Estimates, from a fitted model

What's the ML-estimated indentation hardness of BiCuZn2S4? It's 2.4 gigapascals.
What's the ML-estimated indentation hardness of Na3Ta9Fe2O27? It's 1.3 gigapascals.
What's the ML-estimated indentation hardness of Cr5O6? It's 7.2 gigapascals.